At the ML-r2SCAN level, CsBrO4 (I41/amd) shows a clamped-ion dielectric permittivity ε(∞) of 2.36.

At the ML model of a dielectric-dependent hybrid + spin-orbit coupling level, BaSnO3/Ba0.5Sr0.5ZrO3 on PbZrO3(001) (remark: this method failed a lab check) shows a conduction band step from BaSnO$_3$ to Ba$_{0.5}$Sr$_{0.5}$ZrO$_3$ of 2.55 eV.

At the ML model of the study of adsorption in HSE06+D4 (starting from r2SCAN's structures) level, a (1 3 0)-oriented surface of YPbSnGe (Cmcm, #63) shows a HSE06+D4 adsorption energy of oxygen of -0.86 eV.

At the ML-PBEsol level, a (10$\bar{1}$3)-oriented surface of Sc$_4$ZrN$_2$ (P$\bar{3}$m1, #164) shows a surface energy γ of 1.45 J/m2.